Rough figures, taken from calculations and perturbed at random

approximate HSE06 gives V_{O}-V_{O} in HfO2 in Pca2_1, no. 29 a charge-state transition level (+/0) referenced to the VBM of 3.4 eV.
approximate HSE06 gives V_{O}-Ti_{Zr} in monoclinic ZrO2 an association energy (positive if bound) for neutral pair from neutral constituents of 1.1 eV.
approximate HSE06 predicts that Sn_{Zn}-Sn_{Zn} in ZnO (remark: Sn_Zn–Sn_Zn(+4) may not be converged) has an association energy (positive if bound) for Fermi level at the valence band maximum of -1.58 eV.
approximate r2SCAN gives vacancy-mediated germanium diffusion on the lanthanum sublattice in hexagonal La2O3 in P-3m1, no. 164 (q = -2) (remark: The lowest form's or the saddle's largest moves, in the smaller cell and then in HSE06, add up to over 0.8 Å, so HSE06's value is less sure) an energy barrier for migration within the (0 0 1) plane of 1.54 eV.
approximate HSE06 gives Ga_{i}-S_{O} in β-Ga2O3 (remark: S_O–Ga_i(+7) may not be converged; S_O(+4) may not be converged; the host may rearrange around S_O(+4)) an association energy (positive if bound) for (S_{O}-Ga_{i})^{7+} from S_{O}^{4+} + Ga_{i}^{3+} of -2.82 eV.
approximate HSE06 predicts that V_{W}-N_{S} in 2H-WS2 in P6_3/mmc, no. 194 (remark: N_S–v_W(-3) may not be converged; v_W(-3) may not be converged) has an association energy (positive if bound) for Fermi level at the conduction band minimum of -0.58 eV.
approximate HSE06 predicts that P_{Si}-P_{Si} in quartz (SiO2) in P3_221, no. 154 (remark: the host may rearrange around P_Si–P_Si(0)) has an association energy (positive if bound) for (P_{Si}-P_{Si})^{0} from P_{Si}^{-} + P_{Si}^{+} of 2.47 eV.
approximate r2SCAN predicts that vacancy-mediated phosphorus diffusion on the arsenic sublattice in zinc-blende BAs in F-43m, no. 216 (q = +1) (remark: r2SCAN's barrier changed by +0.53 eV from the smaller supercell to the larger, so it may not be converged in the cell's size; The final single points moved r2SCAN's barrier by -0.16 eV, so it depends on the k-points, or on which electronic state a run finds; In r2SCAN the search met a form with two or more host atoms on other elements' sites, 4.3 eV under the path's top; In r2SCAN a state with 2 unpaired electrons is lower at the lowest form or the saddle, and no path was calculated in it) has a migration energy (E_m) for three-dimensional transport of 6.09 eV.
approximate r2SCAN gives vacancy-mediated tin diffusion on the silicon sublattice in Si (q = 0) (remark: In r2SCAN, at the lowest form, the triplet lies only +0.04 eV from the closed shell before it relaxes, and it has a path only in the smaller cell) a migration energy (E_m) for three-dimensional transport of 1.37 eV.
approximate HSE06 predicts that Ca_{Al}-Ca_{Al} in sapphire (Al2O3) (remark: the host may rearrange around Ca_Al–Ca_Al(+1)) has an association energy (positive if bound) for (Ca_{Al}-Ca_{Al})^{+} from Ca_{Al}^{0} + Ca_{Al}^{+} of 1.2 eV.
approximate r2SCAN predicts that vacancy-mediated sulfur diffusion on the nitrogen sublattice in orthorhombic Si2N2O in Cmc2_1, no. 36 (q = +2) (remark: At the highest saddle the closed shell isn't the lowest electronic state) has a migration barrier along [0 0 1] of 4.34 eV.
approximate HSE06 gives Li on Zn's site next to a vacancy of Zn in InGaZnO4 in P2/m (an ordered alloy) an association energy (positive if bound) for Fermi level at the conduction band minimum of -0.75 eV.
approximate HSE06 predicts that C on O's site next to Sc on Hf's site in HfZrO4 in Pc (an ordered alloy) (remark: the host may rearrange around C_O–Sc_Hf(+3); the host may rearrange around C_O(+4)) has an association energy (positive if bound) for (C_{O}-Sc_{Hf})^{3+} from C_{O}^{4+} + Sc_{Hf}^{-} of 1.12 eV.
approximate HSE06 gives Sn_{Ge}-Bi_{Ge} in Ge an association energy (positive if bound) for neutral pair from neutral constituents of -0.34 eV.
approximate r2SCAN gives hafnium diffusing interstitially in tetragonal SrTiO3 in I4/mcm, no. 140 (q = +4) a migration energy (E_m) for three-dimensional transport of 2.45 eV.
approximate HSE06 predicts that Ga_{As}-C_{As} in GaAs has an association energy (positive if bound) for (C_{As}-Ga_{As})^{3-} from C_{As}^{-} + Ga_{As}^{2-} of -0.57 eV.
approximate HSE06 gives Zr_{Y}-F_{O} in cubic Y2O3 in Ia-3, no. 206 an association energy (positive if bound) for (F_{O}-Zr_{Y})^{2-} from F_{O}^{-} + Zr_{Y}^{-} of 0.35 eV.
approximate HSE06 gives Li_{Ga}-C_{Ga} in GaN an association energy (positive if bound) for Fermi level in the middle of the gap of 1.49 eV.
approximate HSE06 gives B_{Mg}-Al_{Mg} in MgO (remark: Al_Mg–B_Mg can rearrange into a lower defect) an association energy (positive if bound) for (Al_{Mg}-B_{Mg})^{2+} from Al_{Mg}^{+} + B_{Mg}^{+} of 0.34 eV.
approximate HSE06 gives C_{i}-B_{C} in 4H-SiC in P6_3mc, no. 186 (remark: B_C–C_i(+1) has rearranged away from the named sites) a charge-state transition level (+/-) referenced to the VBM of 2.98 eV.
approximate HSE06 gives C on N's site next to Ti on Si's site in β-Si3N4 in P63/m an association energy (positive if bound) for (C_{N}-Ti_{Si})^{+} from C_{N}^{+} + Ti_{Si}^{0} of -0.22 eV.
approximate HSE06 predicts that H_{i}-V_{W} in 2H-WSe2 has an association energy (positive if bound) for neutral pair from neutral constituents of 1.5 eV.
approximate HSE06 gives Cd on Ga's site next to Mg on Ga's site in zinc-blende GaP in F-43m a charge-state transition level (0/-) referenced to the VBM of -0.26 eV.
approximate HSE06 gives H_{i}-Na_{Cu} in cuprite (Cu2O) (remark: Na_Cu–H_i(-1) is lower with its parts further apart) a charge-state transition level (0/-) referenced to the VBM of 1.51 eV.
approximate HSE06 predicts that O_{S}-N_{S} in molybdenite (MoS2) in P6_3/mmc, no. 194 (remark: N_S–O_S(0) has its parts in two layers) has an association energy (positive if bound) for neutral pair from neutral constituents of -0.15 eV.
approximate HSE06 gives Zn migration by the interstitial mechanism in YOF in R-3m (rhombohedral, charge 0) an energy barrier for migration within the (0 0 1) plane of 1.13 eV.
approximate HSE06 gives platinum diffusing interstitially in zircon-type HfSiO4 in I4_1/amd, no. 141 (q = +2) a migration barrier along [0 0 1] of 0.92 eV.
approximate HSE06 predicts that O_{N}-Ge_{Al} in AlN has an association energy (positive if bound) for Fermi level at the conduction band minimum of 1.86 eV.
approximate r2SCAN predicts that vacancy-mediated chromium diffusion on the titanium sublattice in C54 TiSi2 in Fddd, no. 70 has a migration barrier along [0 1 1] of 4.03 eV.
approximate HSE06 predicts that Te_{As}-Si_{Al} in AlAs has an association energy (positive if bound) for neutral pair from neutral constituents of 0.51 eV.
approximate HSE06 predicts that V_{In}-Be_{Ga} in CuAu-I ordered In0.5Ga0.5As (an ordered alloy) (remark: Be_Ga–v_In can rearrange into a lower defect; v_In can rearrange into a lower defect) has an association energy (positive if bound) for (Be_{Ga}-V_{In})^{2-} from Be_{Ga}^{-} + V_{In}^{-} of -0.44 eV.
approximate HSE06 predicts that vacancy-mediated fluorine diffusion on the oxygen sublattice in rutile SnO2 in P4_2/mnm, no. 136 (q = +1) (remark: The lowest form has the vacancy as far from the guest as the definition allows, so they may repel, and be kept together only by the definition; In r2SCAN, at the highest saddle, a mostly filled level lies 0.13 eV above the host's conduction edge, so with that method's gap the defect may not hold this charge there) has a migration energy (E_m) for three-dimensional transport of 2.7 eV.